Predictions of a model fitted to DFT for materials that may not exist.

With ML-DFT (r2SCAN), we obtain for Sn₂Pd₃ (#64) an ε_2^inter(0.5 eV) of 78.

With ML-DFT (r2SCAN), we obtain for Zr₅Cr (#12) an ε_2^inter(0.5 eV) of 89.

With ML-DFT (r2SCAN), we obtain for Ca₁₁In₄Ag₆ (#47) an ε_2^inter(0.5 eV) of 84.

With ML-r2SCAN+rVV10, we obtain for La₂AgTe₄ (#11) an ε_2^inter(0.5 eV) of 4.32.

Calculations on SrCo₂GaGe (#8) with ML-DFT (r2SCAN) yield an ε_2^inter(0.5 eV) of 39.5.

Calculations on Ir4Ga (I4/m) with ML-DFT (r2SCAN) yield an ε_2^inter(0.5 eV) of 96.

Calculations on YFe₂Pt₄ (#139) with ML-DFT (r2SCAN) yield an ε_2^inter(0.5 eV) of 62.

Calculations on Li4Sn (I4/m) with ML-DFT (r2SCAN) yield an ε_2^inter(0.5 eV) of 2.94.

Calculations on CeY₆GaSi₂S₅ (#12) with ML-DFT (r2SCAN) yield an ε_2^inter(0.5 eV) of 24.1.

With ML-DFT (r2SCAN), we obtain for NbFeRuRh (#47) an ε_2^inter(0.5 eV) of 52.

Calculations on CaLaPt₄ (#216) with ML-DFT (r2SCAN) yield an ε_2^inter(0.5 eV) of 44.9.

Calculations on Mg8Zn3Cu3Au2 (R3m) with ML-DFT (r2SCAN) yield an ε_2^inter(0.5 eV) of 106.

With ML-DFT (r2SCAN), we obtain for Ba₂Tm₄Zr₁₂Sc₃ (#166) an ε_2^inter(0.5 eV) of 79.

With ML-DFT (r2SCAN), we obtain for ScMnCaPd (F-43m) an ε_2^inter(0.5 eV) of 46.

With ML-DFT (r2SCAN), we obtain for NbZrPd (#129) an ε_2^inter(0.5 eV) of 60.

Calculations on Cr₂MnAs₂ (#12) with ML-r2SCAN+rVV10 yield an ε_2^inter(0.5 eV) of 29.5.

Calculations on Sc3CuSi12 (P4/mmm) with ML-DFT (r2SCAN) yield an ε_2^inter(0.5 eV) of 114.

With ML-DFT (r2SCAN), we obtain for Zr5Nb2 (I4/mmm) an ε_2^inter(0.5 eV) of 112.

With ML-DFT (r2SCAN), we obtain for In₆CoMo (#12) an ε_2^inter(0.5 eV) of 48.

Calculations on Ba₄ZrAlSn₄Mo (#44) with ML-DFT (r2SCAN) yield an ε_2^inter(0.5 eV) of 16.2.

Calculations on Sc4SnPS2 (P2/m) with ML-DFT (r2SCAN) yield an ε_2^inter(0.5 eV) of 17.9.

With ML-DFT (r2SCAN), we obtain for InMnGeN (#129) an ε_2^inter(0.5 eV) of 30.4.

Calculations on VTeSe₄ (#2) with ML-DFT (r2SCAN) yield an ε_2^inter(0.5 eV) of 14.4.

Calculations on RhAg₂Ni₆ (#189) with ML-DFT (r2SCAN) yield an ε_2^inter(0.5 eV) of 102.